A fitted model's guesses (not calculations).

orthorhombic Li-Zn-Al compound Li2ZnAl (space group No. 25) by ML-r²SCAN → magnetic moment per atom 0.000 Bohr magnetons per atom
Mn2Pd2NiRhSn2 (space group R3m) by ML-r²SCAN → magnetic moment per atom 1.129 Bohr magnetons per atom
monoclinic ScIn7C24S48 (space group No. 8) by ML-HSE06+D3 → magnetic moment per atom 0.000 Bohr magnetons per atom
triclinic ordered Sr2YBr0.875Cl6.125 (space group No. 2) by ML-r2SCAN+rVV10 → magnetic moment per atom 0.000 Bohr magnetons per atom
orthorhombic neodymium samarium tantalum oxide Nd2SmTa3O12 (space group No. 70) by ML-r²SCAN (remark: 4f moments left out) → magnetic moment per atom 0.000 Bohr magnetons per atom
monoclinic Ta-Sr-Co-Zn compound Ta2SrCoZn (space group No. 8) by ML-r²SCAN → magnetic moment per atom 0.001 Bohr magnetons per atom
triclinic Sr3SnGa8(SeO3)16 (space group No. 1) by ML-HSE06 → magnetic moment per atom 0.000 Bohr magnetons per atom
rhombohedral Cu3Ag3Bi3GeSi6P12 (space group No. 160) by ML-HSE06 → magnetic moment per atom 0.000 Bohr magnetons per atom
hexagonal Y-Pt-Au compound YPt2Au3 (space group No. 189) by ML-r²SCAN → magnetic moment per atom 0.000 Bohr magnetons per atom
Y2W2O7 (space group Fd-3m) by ML-r²SCAN → magnetic moment per atom 0.371 Bohr magnetons per atom
triclinic BaSrCaZn3Si3O12 (space group No. 2) by ML-r²SCAN → magnetic moment per atom 0.000 Bohr magnetons per atom
orthorhombic NaSr4SiAg4Se6 (space group No. 74) by ML-r²SCAN → magnetic moment per atom 0.000 Bohr magnetons per atom
monoclinic Co6Te3Se8O4 (space group No. 6) by ML-r2SCAN+rVV10 → magnetic moment per atom 0.001 Bohr magnetons per atom
V5TiPt4 (space group Fmmm) by ML-r²SCAN → magnetic moment per atom 0.000 Bohr magnetons per atom
tetragonal yttrium iridium silicide YIr2Si2 (space group No. 129) by ML-r²SCAN → magnetic moment per atom 0.000 Bohr magnetons per atom
rhombohedral nickel gallium phosphide NiGaP (space group No. 166) by ML-r²SCAN → magnetic moment per atom 0.000 Bohr magnetons per atom
monoclinic lanthanum manganese ruthenium nitride La2MnRuN4 (space group No. 11) by ML-r²SCAN → magnetic moment per atom 0.000 Bohr magnetons per atom
trigonal HfMg5NbSn2N9 (space group No. 164) by ML-r2SCAN+rVV10 → magnetic moment per atom 0.000 Bohr magnetons per atom
monoclinic cobalt chromium selenide CoCr2Se4 (space group No. 12) by ML-HSE06+D3 → magnetic moment per atom 0.000 Bohr magnetons per atom
monoclinic C10H14N2O6 (space group No. 5) by ML-r2SCAN+rVV10 → magnetic moment per atom 0.000 Bohr magnetons per atom
hexagonal Ac2OSF2 (space group No. 176) by ML-r²SCAN → magnetic moment per atom 0.000 Bohr magnetons per atom
cubic barium americium scandium nitride BaAm2Sc3N4 (space group No. 225) by ML-r²SCAN → magnetic moment per atom 1.026 Bohr magnetons per atom
rhombohedral Rh-Mg-Mn compound Rh7MgMn8 (space group No. 160) by ML-r²SCAN → magnetic moment per atom 0.001 Bohr magnetons per atom
monoclinic SiSeTe (space group No. 12) by ML-r²SCAN → magnetic moment per atom 0.000 Bohr magnetons per atom